Approximate values from a learned model (not calculations):

With ML-r2SCAN+rVV10, we obtain for a neutral Cd vacancy in BeCd3Te4 (space group P-4m2) (Cd-rich) a defect formation energy of 2.52 eV.